According to ML-r²SCAN+rVV10, AsK<sub>2</sub>LiS<sub>4</sub> in Fddd has an electron density of states mass of 1.13 m_e.